Crystal, Space group, System, Method, Remark, Ionization potential [eV]
Ag2BiO3 (310), "Pnn2, #34", -, ML-r2SCAN, -, 5.2
Sr6In6Sn3MoSe25 (211), "F-43m, #216", -, ML-r2SCAN+rVV10, -, 5.1
Mg2Hg3S5 (114), "I-4m2, #119", -, ML-r2SCAN+rVV10, -, 6.1
Ba2TaAs3 (010), "C2/c, #15", -, ML-r2SCAN, -, 3.1
LuAlSe3, P-31c, (0001) surface, ML-r2SCAN+rVV10, -, 6.6
SnSe (100), "Fm-3m, #225", -, ML-r2SCAN, -, 4.2
Tl2BeSnTe4 (102), "I-42m, #121", -, ML-r2SCAN+rVV10, -, 5.0
Sr3GeSe3S (0001), "R3m, #160", -, ML-r2SCAN+rVV10, -, 5.4
DyTmCdS4, P21/c, (010) surface, ML-r2SCAN, 4f levels left out, 6.3
Bi2TeS2 (100), "P21/m, #11", -, ML-r2SCAN+D4, -, 5.5
LiBa2PuO6, Fm-3m, (111) surface, ML-r2SCAN, -, 4.6
FrCaBiCl6 (0001), "P-31c, #163", -, ML-r2SCAN, -, 6.5
CrSiNbO6 (010), "Pc, #7", -, ML-r2SCAN, -, 6.6
RbTl3V3RuF13, R-3, (10-10) surface, ML-r2SCAN, -, 3.5
Si5Se6S4 (001), "C2, #5", -, ML-r2SCAN, -, 6.1
NaCuSe2 (010), "Pnnm, #58", -, ML-r2SCAN, -, 5.4
ThTaN3 (111), "Pnma, #62", -, ML-r2SCAN, -, 4.6
La2AlYO6 (11-20), "R-3, #148", -, ML-r2SCAN, -, 5.9
Ca6GeO8 (021), "Cmcm, #63", -, ML-r2SCAN, -, 4.2
Hf2NbO2N3, Cmcm, (110) surface, ML-r2SCAN, -, 5.8
AlGeTe, R-3m, (01-15) surface, ML-r2SCAN+rVV10, -, 5.0
Fr2Rb2SO (10-10), "P-62m, #189", -, ML-r2SCAN, -, 2.0
PdSb2O6 (11-22), "P-31m, #162", -, ML-r2SCAN, -, 6.5
BaReHg3O7, P-1, (001) surface, ML-r2SCAN, -, 5.9
CsSnS3 (010), "P-1, #2", -, ML-r2SCAN+rVV10, -, 4.8
InAl3As4, I-42m, (101) surface, ML-r2SCAN+rVV10, -, 5.4
ZnInGaS4 (001), "I-4, #82", -, ML-r2SCAN, -, 6.2
Sr4ZrTi3Si4O20 (11-1), "P-1, #2", -, ML-r2SCAN, -, 6.4
ThSi3O8 (31-2), "C2/m, #12", -, ML-r2SCAN, -, 7.2
HfMg2Cr2H2O11 (11-22), "P31m, #157", -, ML-r2SCAN+rVV10, -, 7.5
Nb5Te4Br6Cl10 (100), "P21/m, #11", -, ML-r2SCAN+rVV10, -, 5.8
Po2O5 (001), "P21, #4", -, ML-r2SCAN+rVV10, -, 7.3